{"compound": "Ga₆PS₂N₂O", "space_group": "P6₃/m, #176", "method": "ML-DFT (r2SCAN)", "Young's modulus [GPa]": 95}
{"compound": "Y₂Hf₂Al₈GaCu", "space_group": "P4/mmm, #123", "method": "ML-DFT (r2SCAN)", "Young's modulus [GPa]": 164}
{"compound": "ScHf₅C₆", "space_group": "P4/mmm, #123", "method": "ML-DFT (r2SCAN)", "Young's modulus [GPa]": 419}
{"compound": "Sr₄Ti₂₅O₄₀", "space_group": "P2/m, #10", "method": "ML-DFT (PBEsol)", "Young's modulus [GPa]": 219}
{"compound": "Li9Ge10O20", "space_group": "P-1", "method": "ML-r²SCAN+U", "Young's modulus [GPa]": 98}
{"compound": "Rb5InTe4", "space_group": "P21/c", "method": "ML-r²SCAN+rVV10", "Young's modulus [GPa]": 13}
{"compound": "Ca₁₂PtMg₇O₃₂", "space_group": "P1, #1", "method": "ML-DFT (r2SCAN)", "Young's modulus [GPa]": 143}
{"compound": "SbSnSe₂I", "space_group": "Pnma, #62", "method": "ML-r²SCAN+rVV10", "Young's modulus [GPa]": 32}
{"compound": "Na3GaCl6", "space_group": "P-31c", "method": "ML-r²SCAN+rVV10", "Young's modulus [GPa]": 25}
{"compound": "YCrSiO₅", "space_group": "C2/c, #15", "method": "ML-DFT (r2SCAN)", "Young's modulus [GPa]": 199}
{"compound": "TiNb₆MoC₈", "space_group": "Fm3̄m, #225", "method": "ML-DFT (r2SCAN)", "Young's modulus [GPa]": 521}
{"compound": "La₂PdAu₃Ga₄", "space_group": "P4̄m2, #115", "method": "ML-DFT (r2SCAN)", "Young's modulus [GPa]": 84}
{"compound": "Fe11Ca2Te11", "space_group": "Pmm2", "method": "ML-r²SCAN+rVV10", "Young's modulus [GPa]": 48}
{"compound": "Hf₂In₁₀SiNi", "space_group": "Cmcm, #63", "method": "ML-DFT (r2SCAN)", "Young's modulus [GPa]": 78}
{"compound": "Bi₃O₃Fe", "space_group": "R3̄, #148", "method": "ML-DFT (r2SCAN)", "Young's modulus [GPa]": 45}
{"compound": "Nb5WTe4", "space_group": "Cmmm", "method": "ML-r²SCAN+rVV10", "Young's modulus [GPa]": 84}